Pnma IrGe(101) on P41212 SiO2(100), fit 3
functional: ML-r2SCAN+rVV10 with HSE06 band edges
remark: this method failed a lab check
electron injection barrier: 4.00 eV

TiRu (100) (Pm-3m)/Ca3PN (110) (Pm-3m) interface
functional: ML-r2SCAN+rVV10 with HSE06 band edges
remark: this method failed a lab check
electron injection barrier: 0.68 eV